Calculated results with some random noise added

## GeO2 [P3121], Ca atom at an interstitial site, q = +2, α-quartz
approximate r2SCAN results
migration barrier (along [0 0 1]): 0.19 eV

## 3C-SiC, B interstitial carrying total charge +3
approximate r2SCAN results
rate-limiting migration barrier (in all three dimensions): 3.13 eV